Rough figures, taken from calculations and perturbed at random

zinc-blende GaAs, Se–C complex (Se_As–C_As)
functional: approximate HSE06 hybrid DFT
binding energy for neutral pair from neutral constituents (positive means attraction): 1.53 eV

c-In2O3, Sn–F complex (Sn_In–F_O)
functional: approximate HSE06 hybrid DFT
binding energy for neutral pair from neutral constituents (positive means attraction): -0.55 eV